Zr2TiB6 (space group Pbam) by ML-DFT-r2SCAN -> ħω_p (max) 3.83 eV
orthorhombic La$_3$IrC (space group Cmcm) by ML-DFT-r2SCAN -> ħω_p (max) 2.98 eV
CaZrFe4Si4 (space group P2/m) by ML-DFT-r2SCAN -> ħω_p (max) 2.70 eV
Mg2Rh4SiP3 (space group P-4m2) by ML-DFT-r2SCAN -> ħω_p (max) 4.06 eV
tetragonal Tm$_2$SbO$_2$ (space group I4/mmm) by ML-DFT-r2SCAN -> ħω_p (max) 6.08 eV
hexagonal Mg$_8$Al$_3$In$_4$Ni$_9$ (space group P6mm) by ML-DFT-r2SCAN -> ħω_p (max) 3.98 eV
orthorhombic Mg$_2$ZnCu$_6$Os (space group Cmmm) by ML-DFT-r2SCAN -> ħω_p (max) 5.10 eV
orthorhombic titanium monosilicide (TiSi) (space group Pnma) by ML-DFT-r2SCAN -> ħω_p (max) 2.68 eV
monoclinic AlZn$_4$Sb$_3$Pd$_8$ (space group C2/c) by ML-DFT-r2SCAN -> ħω_p (max) 4.76 eV
tetragonal NiNbCuIn (space group P4mm) by ML-DFT-r2SCAN -> ħω_p (max) 5.52 eV
tetragonal Ca$_4$LaZn$_5$ (space group P4/mmm) by ML-DFT-r2SCAN -> ħω_p (max) 4.82 eV
SrCaCu2Ge4 (space group P3m1) by ML-DFT-r2SCAN -> ħω_p (max) 4.77 eV
orthorhombic WIr$_2$ (space group Immm) by ML-DFT-r2SCAN -> ħω_p (max) 7.28 eV
tetragonal Sc$_4$Co$_5$Al (space group P4/mmm) by ML-DFT-r2SCAN -> ħω_p (max) 3.29 eV
monoclinic Ca$_8$Ir$_2$Sn (space group C2) by ML-DFT-r2SCAN -> ħω_p (max) 2.22 eV
triclinic SrAl$_7$Zn$_2$Rh$_6$ (space group P1) by ML-DFT-r2SCAN -> ħω_p (max) 3.65 eV
hexagonal Sm$_3$Co$_{11}$B$_4$ (space group P6/mmm) by ML-DFT-r2SCAN -> ħω_p (max) 2.43 eV
rhombohedral ordered Sr$_{0.5}$Ca$_{0.5}$SnAu (space group R$\bar{3}$) by ML-DFT-r2SCAN -> ħω_p (max) 3.47 eV
monoclinic MgTaZn$_{11}$ (space group C2/m) by ML-DFT-r2SCAN -> ħω_p (max) 4.74 eV
orthorhombic BiPd$_5$Si$_2$ (space group Immm) by ML-DFT-r2SCAN -> ħω_p (max) 5.19 eV
tetragonal MnAgZn$_2$ (space group I4/mmm) by ML-DFT-r2SCAN -> ħω_p (max) 6.15 eV
orthorhombic Co$_2$SnP (space group Pmc2$_1$) by ML-DFT-r2SCAN -> ħω_p (max) 3.26 eV
orthorhombic Sr$_2$NiCu$_3$ (space group Fmmm) by ML-DFT-r2SCAN -> ħω_p (max) 4.56 eV
Sr2Ni3PdSb4 (space group P-4m2) by ML-DFT-r2SCAN -> ħω_p (max) 4.29 eV